Estimated by a model fitted to DFT

* 4H-SiC in P63mc, substitutional B on the C sublattice paired with a N atom at an interstitial site: ML-estimated HSE06 binding energy for B_C(-1) + N_i(-1) → B_C–N_i(-2) -0.34 eV
* HfO2, Mn_int in the +2 charge state, polar orthorhombic: ML-r2SCAN diffusion barrier 2.74 eV
* w-AlN, Ag on Al's site next to Nb on Al's site: surrogate HSE06 (remark: shallow levels aren't counted) transition level above valence band (+2/+1) 0.28 eV
* β-Ga2O3, complex of B substituting for Ga and a Li_i interstitial: surrogate HSE06 pair binding energy for a Fermi level at the host's own trapped hole's level 0.16 eV
* θ-Al2O3, extra K atom between lattice sites immediately neighbouring one O atom in an interstitial position: estimated HSE06 (remark: shallow levels aren't counted) ε(+2/+1) − E_V 0.34 eV
* Si2N2O in Cmc21, Fe_Si-N_O pair: estimated HSE06 binding energy (positive if they attract) (Fe_Si(0) + N_O(0) → Fe_Si–N_O(0)) 1.12 eV
* wurtzite ZnO, Cu on Zn's site next to Si on O's site: ML-predicted HSE06 binding energy with the Fermi level at mid-gap 0.87 eV
* SiO2 in P3221, interstitial Bi [-1], α-quartz: surrogate r2SCAN migration enthalpy 0.73 eV
* beta-Si3N4, Ga_N-La_Si complex: estimated HSE06 (remark: shallow levels aren't counted) E(+3/+1) − E_VBM 1.19 eV
* bixbyite In2O3, interstitial Cr next to interstitial Cu: surrogate HSE06 energy released by the reaction Cr_i(+3) + Cu_i(+2) → Cr_i–Cu_i(+5) -1.46 eV
* zinc-blende GaAs in F-43m, complex of the Li_i defect and the H interstitial at nearest-neighbour separation: ML-estimated HSE06 (remark: shallow levels aren't counted) transition level for +2/0 relative to the VBM 0.39 eV
* wurtzite GaN, first-neighbour pair formed by C substituting for Ga and an interstitial F atom: ML-HSE06 neutral binding energy 4.01 eV
* alpha-Ge, nearest-neighbour configuration of Bi at a site normally held by Ge and one Au atom in place of a host Ge atom: ML-HSE06 (remark: shallow levels aren't counted) transition level for -1/-2 relative to the VBM 0.71 eV
* Al in Fm-3m, Ca(Al) diffusing via V(Al), fcc: ML-r2SCAN activation energy for migration 1.15 eV
* monoclinic ZrO2 in P21/c, Sr at a site normally held by Zr as a nearest neighbour of the W-on-Zr substitution: ML-estimated HSE06 (remark: shallow levels aren't counted) transition level for -2/-3 relative to the VBM 5.2 eV
* B1 MgO, S_O-H_i complex: ML-predicted HSE06 complex binding energy, S_O(+2) + H_i(+1) → S_O–H_i(+3) -0.33 eV
* wurtzite BeO, Sc_Be-Cr_i pair: ML-HSE06 binding energy (positive if they attract) (Sc_Be(+1) + Cr_i(+2) → Sc_Be–Cr_i(+3)) -1.3 eV
* hexagonal La2O3, Fe substituting for La paired with Hf on the La site: ML-predicted HSE06 binding energy (positive if they attract) (Fe_La(-3) + Hf_La(+1) → Fe_La–Hf_La(-2)) 0.66 eV
* Pt in Fm-3m, In on the Pt site paired with a Pt vacancy, fcc: ML-estimated r2SCAN activation energy for migration 1.64 eV
* zircon-type HfSiO4, single H interstitial paired with As occupying one Hf site at nearest-neighbour distance: surrogate HSE06 (remark: shallow levels aren't counted) E(-2/-4) − E_VBM 6.33 eV
* BN in F-43m, nearest-neighbour pair of one Mg atom in place of a host B atom and a single F interstitial: surrogate HSE06 binding energy for all-neutral constituents 2.78 eV
* rutile GeO2, complex of one C atom in place of a host O atom and S at a site normally held by O at nearest-neighbour separation: ML-predicted HSE06 (remark: shallow levels aren't counted) transition level above valence band (0/-1) 2.93 eV
* zinc-blende BAs, F_As-Ga_B complex: ML-estimated HSE06 (remark: shallow levels aren't counted) ε(+1/0) referenced to the valence band edge 0.66 eV
* silicon, extra Mn atom between lattice sites paired with Ba occupying one Si site at nearest-neighbour distance: surrogate HSE06 binding energy when E_F lies at mid-gap 1.5 eV
* C in Fd-3m, Cl_C-Cl_C complex: ML-HSE06 (remark: shallow levels aren't counted) thermodynamic 0/-1 level above the valence band 4.27 eV
* tetragonal SrTiO3, F_i(-1): ML-HSE06 migration energy 0.95 eV